{"formula": "CaGaGeSi2", "sg": "I-4m2", "xc": "ML-r²SCAN", "Ranganathan–Ostoja-Starzewski anisotropy index": 3.6}
{"formula": "InGaAgSbTe2", "sg": "P-1", "case": "at 300 K", "xc": "ML-r2SCAN+rVV10", "κ_lat (grain size 100 nm) [W m⁻¹ K⁻¹]": 1.00}
{"formula": "film of BiF3(101) (Pnma) on Ge2As2Te5(0001) (P-3m1)", "xc": "ML-r2SCAN+rVV10", "minimum interfacial distance [Å]": 3.12}
{"formula": "Cs2Cr2O7", "sg": "I4/mmm", "xc": "ML-r2SCAN + SOC", "conduction-electron spin splitting [meV]": 0.0}
{"formula": "Y3La2Rh3Zn", "sg": "Amm2", "xc": "ML-r²SCAN", "ε″ (interband, 0.75 eV)": 51}
{"formula": "MgIn2As2P2PtO16", "sg": "P-1", "xc": "ML-r²SCAN", "vibrational free energy at 200 K [meV atom⁻¹]": 75.5}
{"formula": "Al2Si2Se7", "sg": "C2", "case": "Se_Al, in the growth that favours it most", "xc": "ML-r2SCAN with HSE06 band edges", "remark": "further charges may be stable", "formation energy at the VBM for charge state 0 [eV]": 1.38}
{"formula": "Y3Mn2Ga", "sg": "P-3m1", "xc": "ML-r²SCAN", "reflectivity for light of wavelength 450 nm [%]": 43.4}
{"formula": "MnLu2TiO6", "sg": "R3", "xc": "ML-r2SCAN+U", "density of states effective mass of holes [m_e]": 16.9}
{"formula": "La2Cu4AlSi3", "sg": "Pmm2", "xc": "ML-r²SCAN", "Im(ε) at 633 nm": 17.1}
{"formula": "zinc pyrophosphate (Zn2P2O7)", "sg": "C2/c", "xc": "ML-r2SCAN shifted to the HSE06 gap", "Abbe value": 78}
{"formula": "HfTiAlC", "sg": "R3m", "xc": "ML-r²SCAN", "ε″ (interband, 2 eV)": 16.3}